compound & symmetry & system & theory & result \\
\hline
ZrC & P63/mmc & (10-10) surface & ML-BEEF-vdW, on RPBE's structures & BEEF-vdW sulfur adsorption energy E$_{ads}$ -2.35 eV \\
InY (101) & I4/mmm & - & an ML model of the study of adsorption in HSE06+D4 (starting from r²SCAN's structures) & HSE06-D4 adsorption energy of CO -1.91 eV \\
SrCd3Zr16C12N8 & R-3m & (10-14) surface & ML-RPBE & E$_{ad}$ of N using RPBE -0.58 eV \\
Ga$_{6}$Zn$_{2}$Cu (11$\bar{2}$3) & R3 & - & ML-RPBE & RPBE-calculated adsorption energy E$_{ads}$ for COOH -0.07 eV \\
CoLuSi (001) & Pnma & - & ML-RPBE & E$_{ad}$ of N using RPBE -1.13 eV \\
Pd$_{9}$Fe$_{3}$Ac$_{3}$Ba$_{10}$ (101) & Pnma & - & ML-RPBE & RPBE-calculated adsorption energy E$_{ads}$ for CH$_{3}$ 0.47 eV \\
CoMn$_{2}$Si (110) & F$\bar{4}$3m & - & an ML model of the study of adsorption in HSE06 (starting from r²SCAN's structures) & hydrogen adsorption energy calculated with the HSE06 hybrid functional -0.92 eV \\
Zr$_{2}$YB$_{6}$ (11$\bar{2}$2) & P6/mmm & - & ML-RPBE & E$_{ad}$ of C using RPBE 1.59 eV \\
SrBaGe (10$\bar{1}$) & C2 & - & an ML model of the study of adsorption in HSE06+D4 (starting from r²SCAN's structures) & HSE06-D4 adsorption energy of OH -1.84 eV \\
Bi$_{2}$Cs$_{4}$O$_{5}$ (100) & Cmcm & - & ML-r2SCAN & meta-GGA (r2SCAN) adsorption energy for *H 0.28 eV \\
Y2Co3Rh3B4 & P6/mmm & (0001) surface & ML-r2SCAN & meta-GGA (r2SCAN) adsorption energy for *S -2.92 eV \\
LaMoC2 & Pnma & (101) surface & an ML model of the study of adsorption in HSE06+D4 (starting from r²SCAN's structures) & energy change on hydrogen adsorption using the HSE06 hybrid functional with Grimme's D4 dispersion -1.20 eV \\